However they are worded, all statements below give machine-learned estimates of the named method's results, not calculations or measurements. Some random noise has been added.

In this work, the relaxed work of separation (cost per unit area of detaching the film, with the impurity on the more favourable face) for indium(101) on B-terminated magnesium diboride (0001) with Si at 1.12 monolayer coverage where the two meet (remark: not checked against measurements) at the ML-predicted r2SCAN meta-GGA level is 0.60 J/m².
We consider titanium nitride (001) deposited over Mg at a dose of 1.3e15 cm^-2 on ruthenium monosilicide (110) (remark: not checked against measurements), for which the ML-predicted r2SCAN meta-GGA work of separation (relaxed separated slabs minus the joined interface, per unit area, with the impurity on its preferred side) is 1.02 J/m².
Note that the ML-predicted r2SCAN+rVV10 relaxed adhesion energy (work per area to split the interface, minimized over which surface keeps the impurity) for the antimony(0001)/cobalt disilicide (110) interface after the addition of an amount of C equivalent to 1.14 ML (remark: this method has passed no lab check, and failed one on pairs that react) is 0.4 J/m².
The ML-predicted r2SCAN meta-GGA prediction for the impurity-modified work of separation of an interface holding 11.0 C atoms per square nanometre between chromium(110) and vanadium carbide (110) (remark: not checked against measurements) is 3.82 J/m².
According to ML-predicted r2SCAN meta-GGA, the relaxed work of separation (impurity left on the energetically preferred surface) for nickel(111) on corundum-structured gallium oxide (0001) with a sheet density of 6.2e14 S atoms per cm² trapped beneath the film (remark: not checked against measurements) equals 0.0 J/m².
We consider an interface holding Cl at an areal density of 7.5 nm^-2 between titanium nitride (001) and osmium dioxide (110) (remark: not checked against measurements), for which the ML-predicted r2SCAN meta-GGA separation energy per unit area (after relaxation, impurity kept on the side that minimizes the energy) is 0.62 J/m².
The predicted relaxed work of separation (cost per unit area of detaching the film, with the impurity on the more favourable face) for tungsten(110) on tungsten disilicide (101) with 3.7e14 atoms/cm² of F between them (remark: not checked against measurements), using ML-predicted r2SCAN meta-GGA, is about 2.0 J/m².
